Surrogate-model predictions

rhombohedral RbLuSe<sub>2</sub>(10-14) with a rhombohedral PdCoO<sub>2</sub>(01-12) overlayer / estimated r2SCAN+rVV10 (remark: this method failed a lab check: work of separation) / interfacial work of separation 0.75 J/m^2
Pna21 BeSiN2(010) on P42/mnm MgH2(100) / estimated r2SCAN+rVV10 / interfacial work of separation 2.02 J/m^2
tetragonal ZnGa<sub>2</sub>Se<sub>4</sub>(100) with a tetragonal Mo<sub>2</sub>B(001) overlayer / estimated r2SCAN+rVV10 (remark: this method failed a lab check: work of separation) / interfacial work of separation 2.22 J/m^2
rhombohedral BiAlO<sub>3</sub>(11-20) with an orthorhombic Ta<sub>3</sub>S<sub>2</sub>(010) overlayer / estimated r2SCAN+rVV10 (remark: this method failed a lab check: work of separation) / interfacial work of separation 1.19 J/m^2
cubic LaMg<sub>3</sub>(111) with a hexagonal Nb<sub>2</sub>GaC(0001) overlayer / estimated r2SCAN+rVV10 / interfacial work of separation 3.09 J/m^2
hexagonal CdS(11-20) with a cubic RbCaF<sub>3</sub>(100) overlayer / estimated r2SCAN+rVV10 / interfacial work of separation 0.44 J/m^2
Pm-3m HoMg(100) on Pm-3n Nb3Sn(100) / estimated r2SCAN+rVV10 / interfacial work of separation 3.04 J/m^2
cubic PbTe(110) with a tetragonal Pt<sub>3</sub>Ge(112) overlayer / estimated r2SCAN+rVV10 (remark: this method failed a lab check: work of separation) / interfacial work of separation 1.48 J/m^2
hexagonal Ti<sub>3</sub>Al(10-10) with a cubic Ag(100) overlayer / estimated r2SCAN+rVV10 / interfacial work of separation 2.92 J/m^2
P4/mbm RbAlF4(100) on Pmn21 Cu3PSe4(110) / estimated r2SCAN+rVV10 / interfacial work of separation 0.29 J/m^2
tetragonal Cs<sub>2</sub>HgO<sub>2</sub>(001) with a cubic NaI(100) overlayer / estimated r2SCAN+rVV10 / interfacial work of separation 0.21 J/m^2
cubic KTaO<sub>3</sub>(110) with a rhombohedral ZnPtF<sub>6</sub>(01-12) overlayer / estimated r2SCAN+rVV10 / interfacial work of separation 1.52 J/m^2
cubic CsBr(110) with a hexagonal SrAs(10-10) overlayer / estimated r2SCAN+rVV10 / interfacial work of separation 0.5 J/m^2
P-3m1 MgO2H2(0001) on P-6m2 GaSe(0001) / estimated r2SCAN+rVV10 / interfacial work of separation 0.19 J/m^2
hexagonal WC(11-20) with a cubic YNi<sub>2</sub>(111) overlayer / estimated r2SCAN+rVV10 / interfacial work of separation 4.05 J/m^2
orthorhombic SrSnO<sub>3</sub>(001) with a cubic ScAl<sub>3</sub>(110) overlayer / estimated r2SCAN+rVV10 (remark: this method failed a lab check: work of separation) / interfacial work of separation 2.9 J/m^2
orthorhombic GeF<sub>2</sub>(011) with a cubic PaIr<sub>3</sub>(100) overlayer / estimated r2SCAN+rVV10 (remark: this method failed a lab check: work of separation) / interfacial work of separation 2.24 J/m^2
hexagonal AgAlO<sub>2</sub>(10-10) with a rhombohedral SrCN<sub>2</sub>(01-12) overlayer / estimated r2SCAN+rVV10 / interfacial work of separation 0.78 J/m^2
hexagonal TaB<sub>2</sub>(10-12) with an orthorhombic CaTi<sub>2</sub>O<sub>4</sub>(001) overlayer / estimated r2SCAN+rVV10 / interfacial work of separation 2.03 J/m^2
cubic BaS(100) with a hexagonal BaAg<sub>5</sub>(10-10) overlayer / estimated r2SCAN+rVV10 (remark: this method failed a lab check: work of separation) / interfacial work of separation 0.66 J/m^2
Pm-3m Ni3Si(110) on I4/mcm CoSn2(101) / estimated r2SCAN+rVV10 / interfacial work of separation 3.18 J/m^2
Fm-3m NdTe(100) on F-43m GaP(110) / estimated r2SCAN+rVV10 (remark: this method failed a lab check: work of separation) / interfacial work of separation 0.86 J/m^2
cubic Li₂S(111) covered by cubic K₂PtCl₆(111) / estimated r2SCAN+rVV10 / interfacial work of separation 0.51 J/m^2
monoclinic Nb<sub>2</sub>Se(100) with a cubic MgPd(110) overlayer / estimated r2SCAN+rVV10 / interfacial work of separation 1.82 J/m^2
rhombohedral YOF(0001) with a cubic Nb<sub>3</sub>Pt(110) overlayer / estimated r2SCAN+rVV10 (remark: this method failed a lab check: work of separation) / interfacial work of separation 0.79 J/m^2
P-6m2 TaN(10-11) on P-3m1 Ba5Ta4O15(0001) / estimated r2SCAN+rVV10 (remark: this method failed a lab check: work of separation) / interfacial work of separation 1.4 J/m^2
Pm-3n Nb3Ge(111) on P-3m1 Ge2Sb2Te5(0001) / estimated r2SCAN+rVV10 (remark: this method failed a lab check: work of separation) / interfacial work of separation 2.47 J/m^2
Fm-3m SrS(100) on P42/mcm AgTaF6(001) / estimated r2SCAN+rVV10 / interfacial work of separation 0.91 J/m^2
Pt<sub>3</sub>Sn(111) deposited on Ta<sub>2</sub>C(01−12) (anti-CdI2 structure) / estimated r2SCAN+rVV10 (remark: this method has passed no lab check, and failed one on pairs that react) / interfacial work of separation 3.95 J/m^2
trigonal La<sub>2</sub>O<sub>2</sub>Se(0001) with a hexagonal BaAgP(0001) overlayer / estimated r2SCAN+rVV10 / interfacial work of separation 0.35 J/m^2
tetragonal LaOCl(001) with a tetragonal V<sub>3</sub>B<sub>2</sub>(100) overlayer / estimated r2SCAN+rVV10 (remark: this method failed a lab check: work of separation) / interfacial work of separation 0.99 J/m^2
Fd-3m LiZn(111) on P6/mmm NdGa2(10-11) / estimated r2SCAN+rVV10 / interfacial work of separation 1.57 J/m^2